1. (102)-oriented Cr1 Pt6 Sb1 surface (P4/mmm): ML-r2SCAN electron work function 4.96 eV
2. (100)-oriented Ag1 Nd2 Pt1 surface (P2₁/m): ML-PBEsol electron work function 2.94 eV
3. (110)-oriented Al1 Co7 Re8 Tb7 Y1 surface (P4mm): ML-r2SCAN electron work function 3.54 eV
4. LaSc6Ga6Ni9Ir4 (P-6), (12-30) surface: ML-r2SCAN electron work function 3.85 eV
5. (110)-oriented Ir3 Ti1 surface (Pm-3m): ML-r2SCAN electron work function 4.54 eV
6. (113)-oriented Al4 Ga1 Ge3 Sr2 surface (P-4m2): ML-r2SCAN electron work function 3.70 eV
7. (001)-oriented Cu2 Ga1 Ge1 surface (P2₁): ML-r2SCAN electron work function 4.55 eV
8. (100)-oriented H4 O4 Pt1 Th3 surface (P4/mmm): ML-r2SCAN electron work function 3.32 eV
9. (11-23)-oriented Ir3 P2 surface (R-3c): ML-r2SCAN electron work function 5.09 eV
10. (01-13)-oriented Bi4 Cu2 Mn5 P1 Sc1 surface (P-3m1): ML-r2SCAN electron work function 4.16 eV
11. (010)-oriented Ti1 Zn1 surface (Cmcm): ML-PBEsol electron work function 4.31 eV
12. Fe4Y (I4/m), (001) surface: ML-r2SCAN electron work function 3.17 eV